| formula | space group | theory | E$_{form}$ (SOC) [eV atom⁻¹] |
|---|---|---|---|
| TiCu$_2$Zn | Pmmn, #59 | ML-DFT (r2SCAN) | -0.15 |
| PrMnNi$_4$ | Cmmm, #65 | ML-DFT (r2SCAN) | -0.24 |
| Mn$_2$CrTi$_2$O$_8$ | P1, #1 | ML-r2SCAN+U | -2.70 |
| RbAgPaTe$_3$ | Cmcm, #63 | ML-r2SCAN+rVV10 | -0.99 |